# Learned estimates of DFT results

Calculations on Hf3Pd7 (space group C2/m) with ML-DFT-r2SCAN yield a V/N of 16.3 Å^3/atom.

With ML-DFT-r2SCAN, we obtain for ScTeMgS₃ (space group Cm, No. 8) a vibrational contribution to the free energy at 1000 K of -359 meV per atom.